amorphous potassium boron silicon oxide (K0.4B0.33Si0.27O1.235) / ML-r²SCAN+rVV10 (remark: a learned potential made the glass) / Young's modulus: 28 GPa
In0.5Ga0.5As/In0.25Al0.75As0.3125Sb0.6875 on InP(001) / ML-HSE06 + SOC (remark: this method failed a lab check) / electron barrier from the first layer into the second: 0.9 eV
Hf3Zn5 (space group Cmmm), neutral V(Zn), Zn-rich conditions / ML-r²SCAN / defect formation energy: 1.5 eV
CsPuHBr6 (space group P3121) / ML-r²SCAN+rVV10 / energy of formation: -1.4 eV/atom
TaPt2Te3 (2L) / ML-r²SCAN+rVV10 (remark: this method failed a lab check) / work of separation: 0.38 J/m²
PdTe2 contact to WSi2N4 monolayer / ML-r²SCAN+rVV10 with HSE06 band edges (remark: this method failed a lab check) / electron barrier: 1.7 eV
crystalline HfTiN2/a-ZrO2 interface / ML-r²SCAN (remark: a learned potential made the glass; this method failed a lab check) / effective work function: 3.5 eV
Be3Pt (space group P63/mmc), neutral V(Be), Be-rich conditions / ML-r²SCAN / defect formation energy: 0.5 eV